Machine-learning estimates, not calculations

Task: estimate the estimated r2SCAN+rVV10 result for a hexagonal Zr(0001)/cubic Ca(110) junction.
Answer: interfacial work of separation 1.7 J/m^2

Q: What does estimated r2SCAN+rVV10 give for a cubic Ta(110)/orthorhombic Hf3AlN(021) junction?
A: The interfacial work of separation is 4.37 J/m^2.